Neural-network predictions for possibly hypothetical materials:

rhombohedral Zr2TiVNi11Ir2 in R3m / ML-r2SCAN meta-GGA / highest plasma frequency: 2.3 eV
triclinic Cs3In(IO3)6 in P-1 / ML-r2SCAN shifted to the HSE06 gap / Abbe number: 28
tetragonal K2NaLaTc2O10 in P-4m2 / ML-r2SCAN meta-GGA / elastic constant (C11): 62 GPa
rhombohedral Tl2PbCr2O8 in R-3m / ML-r2SCAN meta-GGA / cohesive energy: 4.4 eV/atom
tetragonal Rb2HfHCl5 in I4mm / ML-r2SCAN+rVV10 shifted to the HSE06 gap / refractive index at 589 nm (along c): 1.8
monoclinic RbInO2 in C2/c, temp. 300 K / ML-r2SCAN+rVV10 / lattice thermal conductivity: 2.4 W/(m K)
monoclinic TiTaTe4 in P2/m / ML-r2SCAN+rVV10 / reflectance (650 nm): 37 %
Mn2Co2SnPd in Immm / ML-r2SCAN meta-GGA / states at the Fermi level: 0.36 per eV per atom